A fitted model's guesses for possibly hypothetical materials (not simulated directly).

ML-r2SCAN+rVV10 predicts that orthorhombic Cl1 In1 O1 (Pmmn, no. 59) has a phonon free energy at 600 K of -107 meV/atom.

ML-r2SCAN predicts that orthorhombic In1 S4 Sc1 Zn1 (Imma, no. 74) has a phonon free energy at 600 K of -128 meV/atom.

ML-r2SCAN+rVV10 predicts that cubic Be1 Hg3 Te4 (P4̄3m, no. 215) has a phonon free energy at 600 K of -242 meV/atom.

ML-r2SCAN gives cubic Mn1 S1 Sb1 (P2₁3, no. 198) a phonon free energy at 600 K of -167 meV/atom.

ML-r2SCAN+rVV10 predicts that monoclinic P1 S3 (P2₁/m, no. 11) has a phonon free energy at 600 K of -106 meV/atom.

ML-r2SCAN gives monoclinic Ba3 Hg1 O9 Sb2 (C2/m, no. 12) a phonon free energy at 600 K of -103 meV/atom.

ML-r2SCAN predicts that cubic Cr4 Fe1 Na1 S4 Se4 (F4̄3m, no. 216) has a phonon free energy at 600 K of -124 meV/atom.

ML-r2SCAN predicts that tetragonal Cd1 Ir2 O6 (P4₂/mnm, no. 136) has a phonon free energy at 600 K of -40 meV/atom.

ML-r2SCAN predicts that tetragonal Ga2 Ge1 Ni3 (I422, no. 97) has a phonon free energy at 600 K of -144 meV/atom.

ML-r2SCAN gives orthorhombic Ga1 Li1 O4 Pd1 (Imma, no. 74) a phonon free energy at 600 K of -16 meV/atom.

ML-r2SCAN predicts that monoclinic Mg1 Nb2 O6 (P2₁/m, no. 11) has a phonon free energy at 600 K of -29 meV/atom.

ML-r2SCAN predicts that orthorhombic Ba1 Ho2 S4 (Pnma, no. 62) has a phonon free energy at 600 K of -156 meV/atom.